This document contains no calculations or measurements, only machine-learned estimates of what each named method would give. Some random noise has been added.

This section concerns an interface holding N at an areal density of 5.3 nm^-2 between In(101) and baddeleyite-type HfO2(-111) (remark: not checked against measurements), whose relaxed work of separation (impurity left on the energetically preferred surface) in ML-r2SCAN is 0.48 J/m2.
Using ML-r2SCAN+rVV10, we find that the work of adhesion (energy per area to part the interface into relaxed surfaces, leaving the impurity where the energy is lower) for Co(0001) in contact with AlN(10-10) (wurtzite structure) across an interface containing H impurities at 1.1e15 cm⁻² (remark: this method failed its lab check) is 1.51 J/m².
The table lists the ML-HSE06 neutral binding energy (referenced to the two isolated neutral defects, positive if pairing is favoured) for a single Re atom replacing Ca next to P on the F sublattice in CaF2 as 6.7 eV.
Based on ML-HSE06, the overall binding energy for a complex of one vacancy and two N and two C on adjoining lattice sites in Si (Fd-3m) (remark: all defects neutral) is estimated at 6.3 eV.
